Ga<sub>0.04</sub>As<sub>0.48</sub>Se<sub>0.23</sub>S<sub>0.25</sub> glass; ML-r²SCAN+D3 (remark: a learned potential made the glass); energy of formation -0.07 eV atom⁻¹
amorphous Sb38As9Si9S44; ML-r²SCAN+D3 (remark: a learned potential made the glass); energy of formation -0.24 eV atom⁻¹
amorphous S27Sb14Mg7Se25Te27; ML-r²SCAN+D3 (remark: a learned potential made the glass); energy of formation -0.14 eV atom⁻¹
Ga<sub>0.58</sub>Ge<sub>0.11</sub>Se<sub>0.26</sub>S<sub>0.05</sub> glass; ML-r²SCAN+D3 (remark: a learned potential made the glass); energy of formation -0.38 eV atom⁻¹
scandium yttrium silicon oxynitride glass (Y/(Sc+Y+Si) = 0.28, Si/(Sc+Y+Si) = 0.22, N/(N+O) = 0.18); ML-r2SCAN (remark: a learned potential made the glass); energy of formation -3.12 eV atom⁻¹
amorphous Sb64Al23Y8Ti5 oxide; ML-r2SCAN (remark: a learned potential made the glass); energy of formation -2.25 eV atom⁻¹
Ge<sub>0.42</sub>Si<sub>0.07</sub>Sb<sub>0.2</sub>Se<sub>0.31</sub> glass; ML-r²SCAN+D3 (remark: a learned potential made the glass); energy of formation -0.04 eV atom⁻¹
yttrium germanium aluminum oxynitride glass (Ge/(Y+Ge+Al) = 0.31, Al/(Y+Ge+Al) = 0.29, N/(N+O) = 0.2); ML-r2SCAN (remark: a learned potential made the glass); energy of formation -2.68 eV atom⁻¹